# Estimates from a network trained on simulations for known or invented materials (not simulated directly)

Task: estimate the ML-r2SCAN+rVV10 result for RbLiSnSe2 [C2/m].
Answer: D_calc 4.12 g/cm³